Estimates, from a fitted model

# ML-estimated band gap [electron-volts]; ML-estimated melting point [K]; ML-estimated shear modulus [GPa]
BaMnBr₉ | 2.10 504 5.4
InAg₁.₆₈Li₀.₀₇Bi₅.₇₅Se₁₁ | 0.67 962 15.9
Ge₂Pd₃O₈ | 1.99 1388 46.5
CsTbSe₀.₄S₁.₆ | 3.29 1804 26.2
Cs₃In₁.₄Bi₀.₆Cl₉ | 3.47 895 7.9
PbTe₀.₆₈Se₀.₃₂ | 0.26 1197 24.2
HgOBr | 2.39 598 10.6
Na2Bi8Se13 | 0.49 996 18.3
AgPbSe₁.₁S₀.₉ | 0.65 932 16.2
SrNa₀.₉₅Cs₀.₀₅Bi | 0.34 1224 18.0
Ba₁.₀₈Eu₀.₉₂GeSe₄ | 2.06 1304 16.2
Sc₆Co₂PtO₉ (Fm-3m) | 1.88 2045 78
Sn₅Ag₄Hg₆S₁₇ | 1.64 921 15.2
Na₂Tm₀.₃Bi₁.₇Zr₃O₁₀ | 3.44 1685 58
ZnNd2S4 (Fd-3m) | 2.36 1678 28.6
Na₂ZnSe₂O₈ | 4.52 854 20.4